Approximate values from a learned model for possibly hypothetical materials:

RbBaFeO4 (space group #62) by ML-r²SCAN+U -> effective mass of electrons 6.3 m_e
InAsS (space group #62) by ML-DFT (r2SCAN) -> effective mass of electrons 0.243 m_e